Estimates, from a fitted model

# ML-estimated refractive index; ML-estimated formation energy [eV/atom]; ML-estimated band gap [electron-volts]
KMgBr3 1.7 -1.94 6.22
I-42d NdAgS2 2.8 -1.54 2.07
Li2MgSi2O6 1.6 -3.01 8.04
Pbca KH2SNO3 1.5 -1.23 6.54
Fe4Cl11 2.1 -1.03 2.30
CsYW2O8 2.0 -2.71 4.14
Mo4Nb2Y2K2O21 2.0 -2.61 3.21
NiZr0.7Ti0.3O3 2.3 -2.63 2.70